These notes report only estimates from a machine-learned model of what the named methods would give, not calculations or measurements. Some random noise has been added.

At the estimated DFT (r2SCAN) level, the segregation energy (minimum dopant energy over interface sites minus its energy within the semiconductor) for a substitutional phosphorus atom at the interface between Sb and Si(100) (remark: an idealized interface) is about -0.7 eV.
The value we adopt for the estimated DFT (r2SCAN) energy of segregation (dopant at the optimal interface site minus dopant in the semiconductor) of zinc at an interstitial site at the interface of Si(111) with an overlayer of Zr (remark: an idealized interface) is -2.1 eV.
When the zinc-on-Si substitution at the interface between Ti3Cu4 and Si(110) (remark: an idealized interface) is treated with estimated DFT (r2SCAN), the segregation energy (final minus initial energy as the dopant leaves the semiconductor interior for the best interface site) is -1.6 eV.
At the estimated DFT (r2SCAN) level, the dopant segregation energy (positive if the dopant prefers the semiconductor interior to every interface site) for a substitutional antimony atom at an interface site in the TaNi2/Si(111) stack (remark: an idealized interface) is -0.81 eV.
For one cobalt atom in an interstitial position at the interface between CuAl (relaxed from COD 9017528) and SiGe(110) (remark: an idealized interface), the segregation energy per atom (most stable interface position minus a position inside the semiconductor) at the estimated DFT (r2SCAN) level of theory is -2.4 eV.
Here the best-site segregation energy (interface minus semiconductor interior) for interstitial hydrogen at the plane of contact between Pd (fcc) and Si(110) (remark: an idealized interface) is given by estimated DFT (r2SCAN) as -1.1 eV.
System: the YIr/Si(100) heterointerface hosting carbon substituting for Si (remark: an idealized interface); functional: estimated DFT (r2SCAN); interface segregation energy: about -0.5 eV.
